Machine-learning estimates, not calculations

Task: estimate the ML-predicted HSE06 result for the nearest-neighbour configuration of one P atom in place of a host Si atom and a single Si vacancy in 4H-SiC.
Answer: binding energy with the Fermi level at the valence band's top 0.03 eV

Task: estimate the ML-predicted HSE06 result for Cd substituting for Ge with K at an interstitial site as its nearest neighbour in zinc-blende SiGe (an ordered alloy).
Answer: binding energy, neutral complex from neutral partners 1.55 eV

Q: What does ML-predicted HSE06 give for the 1NN complex of one As atom in place of a host O atom with one Sc atom in place of a host Hf atom in monoclinic HfO2 (space group P21/c)?
A: The pair binding energy for a Fermi level at the host's own trapped hole's level is 1.64 eV.

Task: estimate the ML-predicted HSE06 result for substitutional B on the Ga sublattice next to a Li_Ga substitution in beta-Ga2O3 (space group C2/m) (remark: shallow levels aren't counted).
Answer: ε(+2/+1) referenced to the valence band edge 0.55 eV